Q: What does ML-r2SCAN give for glassy Al–Si–Ta–Zr–O (21.8 at.% Al, 8.4 at.% Si, 3.6 at.% Ta, 2.5 at.% Zr and 63.6 at.% O) (remark: a learned potential made the glass)?
A: The per-atom formation energy is -3.07 eV atom⁻¹.

Q: What does ML-r2SCAN give for glassy Sc–Si–Ta–Al–O (12.8 at.% Sc, 12.1 at.% Si, 7.6 at.% Ta, 2.1 at.% Al and 65.5 at.% O) (remark: a learned potential made the glass)?
A: The per-atom formation energy is -3.19 eV atom⁻¹.

Q: What does ML-r2SCAN give for glassy Ti–Sc–Ta–O–N (17.8 at.% Ti, 12.9 at.% Sc, 7.2 at.% Ta, 41.1 at.% O and 21.1 at.% N) (remark: a learned potential made the glass)?
A: The per-atom formation energy is -2.31 eV atom⁻¹.

Task: estimate the ML-r2SCAN result for glassy Si–La–Al–O (15.8 at.% Si, 15.1 at.% La, 5.9 at.% Al and 63.2 at.% O) (remark: a learned potential made the glass).
Answer: per-atom formation energy -3.33 eV atom⁻¹

Q: What does ML-r2SCAN give for amorphous Ni80Y20 oxide (remark: a learned potential made the glass)?
A: The per-atom formation energy is -2.24 eV atom⁻¹.

Task: estimate the ML-r2SCAN result for glassy Si–Mg–Y–O–N (22.8 at.% Si, 13.2 at.% Mg, 5.4 at.% Y, 42.2 at.% O and 16.4 at.% N) (remark: a learned potential made the glass).
Answer: per-atom formation energy -2.48 eV atom⁻¹

Q: What does ML-r2SCAN+D3 give for glassy GaAsTe (atomic ratio Ga:As:Te = 34:20:46) (remark: a learned potential made the glass)?
A: The per-atom formation energy is -0.20 eV atom⁻¹.

Q: What does ML-r2SCAN give for glassy Ge–La–O–N (33.7 at.% Ge, 2.5 at.% La, 49.1 at.% O and 14.7 at.% N) (remark: a learned potential made the glass)?
A: The per-atom formation energy is -1.80 eV atom⁻¹.

Task: estimate the ML-r2SCAN+D3 result for glassy GaAsSbSe (atomic ratio Ga:As:Sb:Se = 7:29:3:61) (remark: a learned potential made the glass).
Answer: per-atom formation energy -0.13 eV atom⁻¹

Task: estimate the ML-r2SCAN result for amorphous Si55Y25La13Sc7 oxide (remark: a learned potential made the glass).
Answer: per-atom formation energy -3.32 eV atom⁻¹

Q: What does ML-r2SCAN give for amorphous As44Al42La14 oxide (remark: a learned potential made the glass)?
A: The per-atom formation energy is -2.70 eV atom⁻¹.

Task: estimate the ML-r2SCAN result for amorphous La51Si32Al17 oxide (remark: a learned potential made the glass).
Answer: per-atom formation energy -3.42 eV atom⁻¹